ML-r2SCAN+rVV10 gives VBe₄MgSe₉ in Cccm, orthorhombic a bulk modulus of 52 GPa.
ML-DFT-r2SCAN predicts that TiCdAg₂Te₄ in I4̄2m, tetragonal has a bulk modulus of 44 GPa.